* a-Ba0.7Ta0.3O1.45 in contact with 4H-SiC: ML-r²SCAN with hybrid band edges (remark: a learned potential made the glass; this method failed a lab check) electron barrier 0.01 eV
* monolayer BiOCl on W(110): ML-r²SCAN+rVV10 with HSE06 band edges (remark: this method failed a lab check) electron barrier -0.41 eV
* interface of InGaAs (In fraction 0.875) with Hg0.5Mg0.5S0.625Te0.375, (001) orientation, at the in-plane lattice constant of InAs: ML-HSE06 + spin-orbit coupling (remark: this method failed a lab check) hole barrier from the first layer into the second 0.48 eV
* interface of AlGaN (Al fraction 0.25) with Mg0.3125Cd0.25Zn0.4375O, (0001) orientation, at the in-plane lattice constant of Al0.625Ga0.375N: ML-HSE06 + spin-orbit coupling (remark: this method failed a lab check) electron barrier from the first layer into the second -0.90 eV
* Rh2P (110)/tetragonal ZrO2 (100) interface: ML-r²SCAN+rVV10 with HSE06 band edges (remark: this method failed a lab check) electron barrier 2.24 eV
* CuSbTe in C2/m, neutral Cu vacancy, Cu-rich: ML-r²SCAN+rVV10 defect formation energy 0.07 eV
* amorphous As36In19Ge45: ML-r²SCAN+rVV10 (remark: a learned potential made the glass) Young's modulus 55 GPa
* GaAs0.1875P0.8125/AlP0.625Sb0.375 on Al0.5625Ga0.4375As(110): ML-HSE06 + spin-orbit coupling (remark: this method failed a lab check) electron barrier from the first layer into the second -0.26 eV